Machine-learning estimates, not calculations

Q: What does ML-estimated HSE06 give for Re on the Hf sublattice next to C occupying one O site in monoclinic HfO2 (remark: shallow levels aren't counted)?
A: The energy of the -1/-2 transition above the valence band top is 4.76 eV.

Q: What does ML-HSE06 give for a complex of a Li interstitial and an O atom at an interstitial site in monoclinic ZrO2 (remark: shallow levels aren't counted)?
A: The ε(+2/+1) referenced to the valence band edge is 0.71 eV.